Estimated by a model fitted to DFT

1. R-3m PtCoO2(11-20) on P4/mmm FePd(001): ML-predicted r2SCAN+rVV10 separation work 3.92 J m⁻²
2. I4/mmm In(101) on I4/mmm Cs2HgO2(101): ML-predicted r2SCAN+rVV10 (remark: this method failed a lab check: work of separation) separation work 0.53 J m⁻²